Values estimated by a neural network for real and hypothetical materials (not simulated directly)

## glassy Si0.71Y0.18Mg0.11O0.976N0.549
an ML model of a learned potential results
ρ: 3.22 g/cc

## glassy Si13Te53Se23S11
an ML model of a learned potential results
ρ: 4.52 g/cc